Machine-learning estimates for known or invented materials (not calculations):

ScZr5Be2Ti10 (space group Amm2) was studied in ML-DFT (r2SCAN), where its states at Fermi level equals 0.93 per eV per atom.
PdRhIn (space group No. 189) was studied in ML-DFT (r2SCAN), where its interband ε2 (0.75 eV) equals 51.1.
CdInBiTe (space group No. 65) was studied in ML-r²SCAN+rVV10, where its mean interband ε2 from 800 to 2500 nm equals 5.1.
Within ML-DFT (r2SCAN), GaBiO3 (space group No. 1) (300 K) is found to have a median lifetime (heat carriers) of 10.8 ps.
Within ML-DFT (r2SCAN), YMgAu4Ir2 (space group No. 166) is found to have a Poisson ratio of 0.388.
Within ML-DFT (r2SCAN), Sr3Rh4Ag (space group No. 166) is found to have a bulk over shear modulus of 2.68.
the Hf2Ni/gallium nitride (000-1) interface was studied in ML-r²SCAN with HSE06 band edges (remark: this method failed a lab check), where its hole barrier equals 2.81 eV.
Within ML-DFT (r2SCAN), Mo6RbSb2 (space group No. 189) is found to have a formation energy with spin-orbit coupling of 0.08 eV/atom.
La–Ga–W–Si–O glass (17.6 at.% La, 9.3 at.% Ga, 5.7 at.% W, 3.2 at.% Si and 64.1 at.% O) was studied in ML-r²SCAN+rVV10 (remark: a learned potential made the glass), where its mean bond length equals 2.234 Å.
CsFeS2 (space group No. 15) was studied in ML-r²SCAN+rVV10, where its vibrational free energy (200 K) equals 4.0 meV/atom.
Within ML-DFT (r2SCAN), Y6Ti7Al18Co3 (space group No. 65) is found to have an interband ε2 (2 eV) of 20.8.
K2AgCrCl6 (space group No. 12) was studied in ML-r²SCAN+U+rVV10, where its estimated least direct gap equals 2.05 eV.
Rb6TlReCl4O4 (space group No. 46) was studied in ML-r²SCAN+rVV10 and r²SCAN, where its electron Frohlich coupling equals 10.5.
Cs4NaBr5 (space group No. 87) was studied in ML-r²SCAN + SOC, where its valence spin splitting equals 0.00 meV.
Hf2MoCoRh2Al2 (space group No. 2) was studied in ML-DFT (r2SCAN), where its Debye temperature equals 392 K.
Within ML-DFT (r2SCAN), Zr3Re5Mn (space group No. 148) is found to have a density of 13.6 g/cm³.
RhAu2 (space group No. 139) was studied in ML-DFT (r2SCAN), where its mean interband ε2 from 800 to 2500 nm equals 53.7.
ScRh9Au2 (space group No. 123) was studied in ML-DFT (r2SCAN), where its resistivity times mean free path along best axis equals 7.2 ×10⁻¹⁶ Ω m².
Within ML-DFT (r2SCAN), Zn2Ga2SiSnAs6 (space group No. 9) is found to have a Debye temperature of the mean phonon frequency of 350 K.
Within ML-hybrid DFT (HSE06), MgGe21Bi14Se43 (space group P4/ncc) is found to have an estimated band gap with spin-orbit coupling of 0.47 eV.
Within ML-DFT (r2SCAN), Sc8B3AuSe4 (space group No. 166) is found to have a resistivity times mean free path along best axis of 24.5 ×10⁻¹⁶ Ω m².
Within ML-DFT (r2SCAN), Ti3Fe (space group No. 63) is found to have a resistivity times mean free path of 17.5 ×10⁻¹⁶ Ω m².
Within ML-DFT (r2SCAN), Mg3Tb4S8 (space group No. 12) is found to have a volume of 21.1 Å³ per atom.
Cu3Ga2Al (space group No. 164) was studied in ML-DFT (r2SCAN), where its plasmonic quality −ε1/ε2 at 633 nm equals 0.58.